# Predictions of a model fitted to DFT for known or invented materials (not simulated directly)

[ML-r2SCAN+U] AlN2OP [No. 15], (0 0 1) surface plane: surface energy γ = 1.73 J/m²
[ML-r2SCAN+U] CrV(PO4)2 [C2/m], at 300 K: phonon thermal conductivity of the isotopically pure crystal = 17.1 W/(m·K)
[ML-DFT-r2SCAN] HfO4Pd [No. 65]: shear modulus = 88 GPa
[ML-DFT-r2SCAN] Hf3NbPbO4 [C2/m], neutral O vacancy, O-rich: formation enthalpy = 5.73 eV
[ML-DFT-HSE06] CuS2Sc [No. 156], Mg on the Cu site (Mg(Cu)) (remark: further charges may be stable): (+/0) level relative to the valence band maximum = 1.87 eV
[ML-DFT-r2SCAN] Ba2GaNi [No. 160]: orientation-averaged linear expansion coefficient α(300 K) = 18.5 ppm/°C
[ML-r2SCAN with hybrid band edges] a-Y0.9Zr0.1O0.94N0.4 gate dielectric on GaN (remark: a learned potential made the glass; this method failed a lab check): conduction-edge offset (Y0.9Zr0.1O0.94N0.4 relative to GaN) = 0.88 eV
[an ML model of a dielectric-dependent hybrid + spin-orbit coupling] K0.5Ag0.5NbO3/CaHf0.5Ti0.5O3 on BaZrO3(001) (remark: this method failed a lab check): conduction band offset of CaHf0.5Ti0.5O3 with respect to K0.5Ag0.5NbO3 = 1.20 eV
[ML-DFT-HSE06] K2Po4Rb2Zr [No. 112], (0 0 1) surface plane, from the bulk band edges: valence band maximum below the vacuum level = 3.83 eV
[ML-DFT-r2SCAN] Tb2FeNiC2 [P42/mnm], (110) surface: workfunction = 3.35 eV
[ML-r2SCAN+rVV10] BrClRa [No. 62], (0 0 1) surface plane: surface energy γ = 0.38 J/m²
[ML-DFT-r2SCAN] Hf [P63/mmc], dilute Ga solute: ΔH_sol (elemental solute reference) = -0.61 eV
[ML-DFT-r2SCAN] Co2NiPt6 [No. 69]: bulk modulus B_0 = 241 GPa
[ML-r2SCAN with HSE06 band edges] Be4CdO5 [No. 119], Au on the Be site (Au(Be)), in the growth limit that most favours this defect (remark: further charges may be stable): energy of defect formation with the Fermi level at the gap centre = 2.99 eV
[ML-DFT-r2SCAN] VFeAuPt [Pmmm]: formation energy per atom = -0.25 eV per atom
[ML-DFT-r2SCAN] C4Ga4PW [No. 63], (1 0 1) surface plane: surface energy γ = 0.93 J/m²
[ML-DFT-r2SCAN] cobalt pentlandite (Co9S8): bulk modulus B_0 = 113 GPa
[ML-DFT-r2SCAN] Cs9TiGa3O11 [P-1]: hole effective mass m_h* = 19.0 m_0
[ML-DFT-HSE06] Ni2PdSe3 [No. 49]: estimated E_gap = 0.08 eV
[ML-DFT-r2SCAN] Ru3Ir5 [I-4m2]: bulk modulus B_0 = 364 GPa
[ML-DFT-r2SCAN] HfTa2Nb20Zn14Ag [P-4m2]: plasma frequency ω_p = 2.90 eV
[ML-r2SCAN+rVV10] BaLaMn2Se5 [No. 123]: shear modulus = 24.1 GPa
[ML-r2SCAN with HSE06 band edges] ZnP2O6 [C2/c], O vacancy, in the growth that favours it most (remark: further charges may be stable): energy of defect formation with the Fermi level at the gap centre = 1.42 eV
[an ML model of the study of a defect (r2SCAN+rVV10, against HSE06's band edges, with one trapped carrier's self-interaction removed)] As3Ba3NbO [No. 62], Zr on the Nb site (Zr(Nb)) (remark: further charges may be stable): formation energy of the defect with the Fermi level at mid-gap, under growth conditions that favour it = 0.36 eV
[ML-DFT-PBEsol] Pd2Te3 [No. 167], (0001) surface plane: workfunction = 4.83 eV
[ML-DFT-r2SCAN] SiO2/HfO2 (amorphous, oxide dipole layer with Ba/W = 50/50) (remark: a learned potential made the glass; this method failed a lab check; the HfO2 is largely crystalline): threshold voltage shift = -0.815 V
[ML-HSE06 + spin-orbit coupling] junction between InxGa1−xAs (x = 0.5625) and Al0.625Ga0.375As0.75Sb0.25 on a (001) InP substrate (remark: this method failed a lab check): valence band offset of In0.5625Ga0.4375As with respect to Al0.625Ga0.375As0.75Sb0.25 = 0.00 eV
[ML-DFT-r2SCAN] Ca2IrZn7 [No. 115]: formation energy per atom = -0.28 eV per atom
[ML-r2SCAN+rVV10 with HSE06 band edges] AgSbF6(110)/cubic GaN(110): valence band offset of AgSbF6 with respect to GaN = -1.21 eV
[ML-DFT-HSE06] Ca4Fe2O7 [No. 64], (1 1 0) surface plane, from the bulk band edges: valence band maximum below the vacuum level = 4.78 eV
[ML-r2SCAN+rVV10 with HSE06 band edges] monolayer GaTe on NiSi2(110) (remark: this method failed a lab check): n-type Schottky barrier height = 0.86 eV
[ML-DFT-r2SCAN] Mo6Nb5Sc [No. 71], (1 1 4) surface plane: workfunction = 4.33 eV